Estimates for ideal, clean interfaces

1. bcc W(100) deposited on ε-GaSe(0001): estimated r2SCAN+rVV10 (remark: this method failed a lab check: work of separation) ideal work of separation (W_sep) 1.49 J/m2
2. R-3m NaHF2(11-20) on P-3m1 Mg3Sb2(0001): estimated r2SCAN+rVV10 ideal work of separation (W_sep) 0.75 J/m2